Crystal; Symmetry; Case; Theory; Remark; Result
rhombohedral KBaBiWO6; R3, no. 146; -; ML-r2SCAN; -; incompressibility 89 GPa
orthorhombic SrV3O7; Pnma, no. 62; neutral point defect Vac(O), O-rich; ML-r2SCAN+U; -; defect formation enthalpy ΔHf 4.6 eV
R-3m NaTmS2(10-14) on Pmc21 AlGaN2(100) [wurtzite (11-20)]; -; -; ML-r2SCAN+rVV10 with HSE06 band edges; 4f levels left out; valence-band edge of the film above that of the substrate -0.1 eV
hexagonal YTi2 (30-31) surface; P6/mmm, no. 191; -; ML-r2SCAN; -; γ_surf 1.5 J/m2